1. titanium in molybdenum at 750 K: ML-DFT (r2SCAN) grain boundary segregation free energy -0.10 eV
2. tellurium in aluminum at 650 K: ML-DFT (r2SCAN) grain boundary segregation free energy -1.08 eV
3. boron in ruthenium at 500 K: ML-DFT (r2SCAN) grain boundary segregation free energy -1.69 eV
4. Hf in Ag at 900 K: ML-DFT (r2SCAN) grain boundary segregation free energy -0.08 eV
5. manganese in cobalt at 450 K: ML-DFT (r2SCAN) grain boundary segregation free energy -0.26 eV
6. gold in nickel at 850 K: ML-DFT (r2SCAN) grain boundary segregation free energy -0.59 eV
7. P in Ni at 650 K: ML-DFT (r2SCAN) grain boundary segregation free energy -1.03 eV
8. iodine in copper at 400 K: ML-DFT (r2SCAN) grain boundary segregation free energy -1.32 eV
9. strontium in silver at 800 K: ML-DFT (r2SCAN) grain boundary segregation free energy -0.85 eV
10. hydrogen in silver at 600 K: ML-DFT (r2SCAN) grain boundary segregation free energy 0.00 eV
11. gallium in copper at 500 K: ML-DFT (r2SCAN) grain boundary segregation free energy -0.23 eV
12. cadmium in palladium at 500 K: ML-DFT (r2SCAN) grain boundary segregation free energy -0.15 eV
13. F in Co at 600 K: ML-DFT (r2SCAN) grain boundary segregation free energy -1.29 eV
14. scandium in copper at 800 K: ML-DFT (r2SCAN) grain boundary segregation free energy -0.79 eV
15. nitrogen in tungsten at 700 K: ML-DFT (r2SCAN) grain boundary segregation free energy -2.81 eV
16. V in an hcp Co matrix (T = 550 K): ML-DFT (r2SCAN) grain boundary segregation free energy -0.16 eV